Values estimated by a neural network for possibly hypothetical materials

LaVGe3 (space group P63/mmc) by ML-r²SCAN => transport spin polarization -10 %
Ti$_{12}$CoAu$_{3}$ (space group P4/mmm) by ML-r²SCAN => transport spin polarization 9 %